compound; space group; case; theory; remark; result
monoclinic MgHf2Ti3N6 (magnesium hafnium titanium nitride); C2/m; (112)-oriented surface; ML-RPBE; -; RPBE adsorption energy of O -0.7 eV
crystalline AuNb on amorphous HfSiO4 with 7 O/nm² between them; -; -; ML-r2SCAN meta-GGA; "a learned potential made the glass; this method failed a lab check"; effective work function 5.0 eV
Pb-terminated PbTiO3(100) (tetragonal perovskite type)–Re(0001) interface; -; -; ML-r²SCAN+rVV10 with HSE06 band edges; -; n-type Schottky barrier 0.9 eV
P-3m1 ZrS2(0001) on R-3c Ga2O3(0001); -; -; ML-r²SCAN+rVV10; this method failed a lab check; interface separation energy 0.4 J/m²
HfZr3Ti2O10; P21/c; -; ML-r2SCAN meta-GGA; -; shear modulus 86 GPa
Cu3TaTeS3; R3m; -; ML-r2SCAN meta-GGA; -; shear modulus 27 GPa
monoclinic Al2O3(100) on top of 2H-AgAlO2(10-10); -; -; ML-r²SCAN+rVV10 with HSE06 band edges; -; VBO (Al2O3 relative to AgAlO2) -1.0 eV
Y2MgAu4Si3; P-4m2; -; ML-r2SCAN meta-GGA; -; estimated VBM–CBM gap 0.0 eV
CuInCr4Te8; F-43m; neutral Cr vacancy, Cr-rich; ML-r2SCAN meta-GGA; -; E_f 2.2 eV
CoTiTeO6; P-31c; -; ML-r²SCAN+U; -; hole effective mass 6 m0
orthorhombic Sr4Sn3VO12 (strontium tin vanadium oxide); Fmmm; tin-site vacancy (v(Sn)), defect formation energy minimized over growth conditions; ML-r²SCAN with HSE06 band edges; further charges may be stable; formation energy for E_F in the middle of the band gap 2.8 eV
monoclinic barium tungstate; P21/c; hydrogen interstitial defect (H(i)); ML-DD-RSH-CAM; further charges may be stable; (0/+) donor level above the valence band 4.8 eV
trigonal AlScTeO6 (0001) surface; P-31c; from the bulk band edges; ML-HSE06 hybrid DFT; -; VBM depth below vacuum 9.8 eV
tetragonal Ca-La-Pt compound Ca3LaPt4 (301) surface; I4/mmm; -; ML-r2SCAN meta-GGA; -; workfunction 2.8 eV
Ba7Ca7Mg4N12; P21; at 300 K; ML-r2SCAN meta-GGA; -; lattice thermal conductivity κ_pure of isotopically pure material 1.5 W/m·K
monoclinic Sr-Ag-Al compound Sr3Ag4Al2; C2/m; -; ML-r2SCAN meta-GGA; -; estimated VBM–CBM gap 0.0 eV